Estimated by a model fitted to DFT

Q: What does ML-HSE06 give for the complex formed by tin replacing aluminum and a beryllium interstitial in θ-Al$_2$O$_3$ (#12) (remark: shallow levels aren't counted)?
A: The transition level above valence band (+1/-1) is 5.62 eV.

Task: estimate the ML-estimated HSE06 result for the complex formed by selenium replacing arsenic and a cobalt interstitial in zincblende GaAs.
Answer: binding energy (positive if they attract) (Se_As(+1) + Co_i(+1) + 2 e⁻ → Se_As–Co_i(0)) -0.11 eV

Q: What does ML-HSE06 give for Bi on Ge's site next to interstitial F in zinc-blende SiGe (F-43m) (an ordered alloy)?
A: The binding energy (positive if they attract) (Bi_Ge(+1) + F_i(-1) → Bi_Ge–F_i(0)) is 0.54 eV.

Q: What does ML-predicted HSE06 give for the complex formed by a vacant silicon site and a nitrogen interstitial in alpha-quartz SiO$_2$ (#154) (remark: shallow levels aren't counted)?
A: The transition level above valence band (-2/-3) is 5.75 eV.

Q: What does ML-predicted HSE06 give for the complex formed by boron replacing silicon and a lithium interstitial in sinoite (Si$_2$N$_2$O) (remark: shallow levels aren't counted)?
A: The transition level above valence band (+1/0) is 0.34 eV.

Q: What does surrogate HSE06 give for Sn on Al's site next to a vacancy of Al in wurtzite AlN (P63mc) (remark: shallow levels aren't counted)?
A: The transition level above valence band (+1/0) is 1.35 eV.

Task: estimate the ML-r2SCAN result for interstitial zirconium ($\mathrm{Zr_{i}}$) diffusion in zincblende GaP (doubly positive).
Answer: migration barrier 1.7 eV

Q: What does ML-HSE06 give for the complex formed by a substitutional antimony impurity and a lithium interstitial in c-Si?
A: The binding energy (positive if they attract) (between neutral defects) is -0.1 eV.